Surrogate-model predictions

{"formula": "P-3m1 Ti2O(0001) on P-3m1 CaMg2As2(0001)", "xc": "estimated r²SCAN+rVV10", "remark": "this method failed a lab check: work of separation", "work of separation [J/m^2]": 1.68}
{"formula": "WB(001) on ZnCl2(010)", "xc": "estimated r²SCAN+rVV10", "remark": "this method failed a lab check: work of separation", "work of separation [J/m^2]": 0.88}